β-AlGaO3/β-Al0.5In0.5GaO3 heterostructure on β-In0.25Ga1.75O3(001) | an ML model of a dielectric-dependent hybrid + spin-orbit coupling (remark: this method failed a lab check) | conduction band offset of β-Al0.5In0.5GaO3 with respect to β-AlGaO3 -0.79 eV
PbHf0.75Sn0.25O3/LaSc0.5Lu0.5O3 on BaTiO3(001) | an ML model of a dielectric-dependent hybrid + spin-orbit coupling (remark: this method failed a lab check) | conduction band offset of LaSc0.5Lu0.5O3 with respect to PbHf0.75Sn0.25O3 2.95 eV
NaSbO3/SrSnO3 heterostructure on LaScO3(001) | an ML model of a dielectric-dependent hybrid + spin-orbit coupling (remark: this method failed a lab check) | conduction band offset of SrSnO3 with respect to NaSbO3 1.45 eV
PbZr0.25Hf0.75O3/CaZrO3 heterostructure on LaAlO3(001) | an ML model of a dielectric-dependent hybrid + spin-orbit coupling (remark: this method failed a lab check) | conduction band offset of CaZrO3 with respect to PbZr0.25Hf0.75O3 1.91 eV
YSc0.75In0.25O3/LaScO3 heterostructure on PbTi0.5Ge0.5O3(001) | an ML model of a dielectric-dependent hybrid + spin-orbit coupling (remark: this method failed a lab check) | conduction band offset of LaScO3 with respect to YSc0.75In0.25O3 -0.47 eV
KNb0.5Sb0.5O3/BaHf0.25Ti0.75O3 heterostructure on CaHf0.25Sn0.75O3(001) | an ML model of a dielectric-dependent hybrid + spin-orbit coupling (remark: this method failed a lab check) | conduction band offset of BaHf0.25Ti0.75O3 with respect to KNb0.5Sb0.5O3 -0.75 eV
Ba0.5Pb0.5HfO3/BaTi0.25Ge0.75O3 heterostructure on CaZr0.5Hf0.5O3(001) | an ML model of a dielectric-dependent hybrid + spin-orbit coupling (remark: this method failed a lab check) | conduction band offset of BaTi0.25Ge0.75O3 with respect to Ba0.5Pb0.5HfO3 -1.38 eV
BaSn0.25Ti0.75O3/YLuO3 heterostructure on Ba0.5Sr0.5TiO3(001) | an ML model of a dielectric-dependent hybrid + spin-orbit coupling (remark: this method failed a lab check) | conduction band offset of YLuO3 with respect to BaSn0.25Ti0.75O3 3.39 eV
YInO3/Ca0.5Pb0.5SnO3 heterostructure on KTa0.75Sb0.25O3(001) | an ML model of a dielectric-dependent hybrid + spin-orbit coupling (remark: this method failed a lab check) | conduction band offset of Ca0.5Pb0.5SnO3 with respect to YInO3 -0.91 eV
β-(Al0.375Ga0.625)2O3/β-(Al0.75In0.25)2O3 heterostructure on β-Ga2O3(001) | an ML model of a dielectric-dependent hybrid + spin-orbit coupling (remark: this method failed a lab check) | conduction band offset of β-Al1.5In0.5O3 with respect to β-Al0.75Ga1.25O3 0.18 eV
CaZr0.5Hf0.5O3/BaTi0.25Ge0.75O3 heterostructure on KNbO3(001) | an ML model of a dielectric-dependent hybrid + spin-orbit coupling (remark: this method failed a lab check) | conduction band offset of BaTi0.25Ge0.75O3 with respect to CaZr0.5Hf0.5O3 -2.66 eV
KNbO3/PbSnO3 heterostructure on GdScO3(001) | an ML model of a dielectric-dependent hybrid + spin-orbit coupling (remark: this method failed a lab check) | conduction band offset of PbSnO3 with respect to KNbO3 0.68 eV
β-(In0.125Ga0.875)2O3/β-AlIn0.25Ga0.75O3 heterostructure on β-Ga2O3(010) | an ML model of a dielectric-dependent hybrid + spin-orbit coupling (remark: this method failed a lab check) | conduction band offset of β-AlIn0.25Ga0.75O3 with respect to β-In0.25Ga1.75O3 0.86 eV
BiAl0.75Sc0.25O3/AgNbO3 on La0.5Bi0.5AlO3(001) | an ML model of a dielectric-dependent hybrid + spin-orbit coupling (remark: this method failed a lab check) | conduction band offset of AgNbO3 with respect to BiAl0.75Sc0.25O3 -0.98 eV
Y0.5Bi0.5Al0.25In0.75O3/AgTa0.75Sb0.25O3 heterostructure on LaAl0.5Sc0.5O3(001) | an ML model of a dielectric-dependent hybrid + spin-orbit coupling (remark: this method failed a lab check) | conduction band offset of AgTa0.75Sb0.25O3 with respect to Y0.5Bi0.5Al0.25In0.75O3 -1.14 eV
β-AlGaO3/β-(Al0.75In0.25)2O3 heterostructure on β-Ga2O3(−201) | an ML model of a dielectric-dependent hybrid + spin-orbit coupling (remark: this method failed a lab check) | conduction band offset of β-Al1.5In0.5O3 with respect to β-AlGaO3 0.17 eV